| Formula | Space group | Functional | Remark | Result |
|---|---|---|---|---|
| gadolinium aluminum borate (GdAl₃(BO₃)₄) | R32, #155 | ML-r²SCAN | - | average linear thermal expansion coefficient at 300 K 4 ppm/°C |
| SiYScON glass (27.2 at.% Si, 6.3 at.% Y, 3.7 at.% Sc, 48.9 at.% O and 13.8 at.% N) | - | ML-r²SCAN | a learned potential made the glass | predicted band gap (tail states included) 3.6 eV |